Estimates for ideal, clean interfaces

Task: estimate the surrogate r²SCAN+rVV10 result for P6/mmm LaGa2(10-12) on R-3m LiPb(10-11).
Answer: work of separation 1.5 J/m2

Q: What does surrogate r²SCAN+rVV10 give for Cmcm Y3Ge4(001) on P63/mmc Hf(0001)?
A: The work of separation is 3 J/m2.

Task: estimate the surrogate r²SCAN+rVV10 result for Be(0001) on LaScO3(001) (orthorhombic perovskite structure) (remark: this method failed a lab check: a work of adhesion's change between two substrates).
Answer: work of separation 1.3 J/m2

Task: estimate the surrogate r²SCAN+rVV10 result for R-3m YOF(0001) on R-3m Ca2PI(0001).
Answer: work of separation 0.1 J/m2

Q: What does surrogate r²SCAN+rVV10 give for a film of CuAu (101) on layered boron nitride-type BN (0001) (remark: this method failed its lab check)?
A: The work of separation is 0.4 J/m2.

Task: estimate the surrogate r²SCAN+rVV10 result for the monoclinic AlNbO$_{4}$ (001)/orthorhombic Sr$_{2}$In$_{2}$O$_{5}$ (100) interface.
Answer: work of separation 1.5 J/m2

Task: estimate the surrogate r²SCAN+rVV10 result for the hexagonal Zn (0001)/rutile CoF$_{2}$ (100) interface (remark: this method failed a lab check: work of separation).
Answer: work of separation 0.5 J/m2

Q: What does surrogate r²SCAN+rVV10 give for a film of Ce (001) on ZrC (001) (remark: this method has passed no lab check, and failed one on pairs that react)?
A: The work of separation is 2.3 J/m2.

Task: estimate the surrogate r²SCAN+rVV10 result for the fluorite-type DyH$_{2}$ (110)/orthorhombic LaInO$_{3}$ (001) interface (remark: this method failed a lab check: work of separation).
Answer: work of separation 1.8 J/m2

Task: estimate the surrogate r²SCAN+rVV10 result for the hexagonal Pt$_{2}$B (0001)/face-centered cubic Ag (100) interface.
Answer: work of separation 2.9 J/m2

Task: estimate the surrogate r²SCAN+rVV10 result for the trigonal PtSe$_{2}$ (0001)/C49 ZrSi$_{2}$ (001) interface.
Answer: work of separation 0.8 J/m2

Task: estimate the surrogate r²SCAN+rVV10 result for the body-centered tetragonal In (110)/CsCl-type LiTl (111) interface.
Answer: work of separation 1.2 J/m2